Estimates, from a fitted model

Columns: ML-estimated coefficient of thermal expansion [10⁻⁶/K]; ML-estimated formation enthalpy [eV/atom]; ML-estimated shear modulus [GPa]; ML-estimated thermal conductivity k [W/mK]
Mo₀.₀₈V₀.₉₂, 9 -0.04 48.7 22
Lu2Zr2O7 (Fd-3m), 9 -3.80 93 1.8
In₅Ce₃, 15 -0.61 29.5 4.6
DyTaC2 (Fm-3m), 7.6 -0.73 152 24
Tl₃Fe₃Al₂Se₁₂, 15 -0.51 12.8 1.0
CdHo₂Ge₂, 13 -0.77 53 15
O₂₂Pr₂Si₅Tm₆, 6.2 -3.68 66 2.5
Fe₂CeTe₂Se₂O₁₆, 9 -1.52 33.4 2.8
Hf₃Gd₄O₁₂, 8 -3.87 88 2.3
Mo₁₅Co₂B₉Pt₁₄, 9 -0.34 101 12
Kr₀.₉₉Re₀.₀₁, 50 -0.86 1.58 3.1
Ga₃RbS₅, 15 -1.11 16.1 1.5
zirconium difluoride, 12 -3.28 41.9 7.0
RuTb₃B₇, 8 -0.67 135 9
Pt₀.₆Mg₀.₄, 12 -0.69 69 73
Ti₀.₉₁Nb₀.₀₉, 10 -0.02 38.0 12
Cu₁₂Al₄Te₁₃, 11 -0.34 23.0 4.5
LaCr₀.₉₁Mg₀.₀₉O₃, 9 -3.20 99 4.4
VMg₂O₅H, 10 -2.54 51 4.0
MnTe₀.₀₄Au₁.₉₆ (I4/mmm, #139), 22 -0.18 32.0 30
Zr₆P₂S₁₁, 10 -1.66 37.2 2.4
Mn₃V₂Rb₂O₉, 13 -2.32 29.9 2.0
FeTa₃CN, 6.7 -0.67 144 6.4
Ca₄.₈Nd₀.₂P₃O₁₂F, 13 -3.36 44.9 2.0
CuLa₂O₆, 13 -2.29 44.0 3.0
Pd₀.₄Ir₀.₆ (Fm-3m, #225), 8 0.04 136 110
KBTeO₅ (P2₁/c, #14), 12 -1.89 42.9 2.4
Sn₃PrAsSe₁₀, 13 -0.63 14.5 0.72
Mg3.49Y0.01Sb1.3Bi0.7, 22 -0.43 15.3 1.3
Al₁₃S, 19 -0.17 36.9 49
AgCo2As3O10, 9 -1.34 37.5 2.4
NaCr₀.₉₅La₀.₀₅Ge₂O₆ (C2/c, #15), 10 -2.14 55 4.0